# Properties predicted by machine learning for real and hypothetical materials (not simulated directly)

La4Rh9Al24 [P-1]
functional: ML-r2SCAN meta-GGA
plasma frequency: 2.70 eV

K₂V(H₂As₂O₇)₂·2H₂O [P1̄], vanadium-on-K antisite
functional: ML-r2SCAN with HSE06 band edges
remark: further charges may be stable
transition level above valence band (0/-1): 3.20 eV

BaIn2O4 [Pnma], neutral In vacancy, In-rich
functional: ML-r2SCAN meta-GGA
defect formation energy: 8.06 eV

CuAlN₂ [I4̄2d], neutral N vacancy (V_{N}), under nitrogen-rich conditions
functional: ML-r2SCAN meta-GGA
defect formation energy: 0.50 eV

Ti₃IrO [Cmcm], (150) facet
functional: ML-r2SCAN meta-GGA
surface energy: 2.07 J/m²

a-Sb₀.₄₉S₀.₄₂Se₀.₀₉
functional: ML-r2SCAN meta-GGA
remark: a learned potential made the glass
static dielectric constant: 24.0

a-SiO₂/a-HfO₂ interface with Al–Pr oxide interlayer (cation ratio 75:25)
functional: ML-r2SCAN meta-GGA
remark: a learned potential made the glass; this method failed a lab check; the HfO2 is largely crystalline
threshold shift: -0.139 V

Rb₂Tl₄TeBr₄ [P2₁/c]
functional: ML-r2SCAN and r2SCAN+rVV10
static permittivity: 12.8

amorphous lanthanum silicon aluminum oxynitride (La₀.₄₆Si₀.₃₅Al₀.₁₉O₀.₈₉₁N₀.₅₂₃)
functional: ML-r2SCAN meta-GGA
remark: a learned potential made the glass
formation energy: -2.61 eV/atom

PdSiO4 [C2/m], interstitial H
functional: ML-DD-RSH-CAM
remark: further charges may be stable
transition level above valence band (+1/0): 2.46 eV

LiPbYCl6 [P-31c]
functional: ML-r2SCAN+rVV10
hole mass: 1.00 m_e

Au₃Sn₂Ge [P4/mcc]
functional: ML-r2SCAN meta-GGA
shear modulus: 15.8 GPa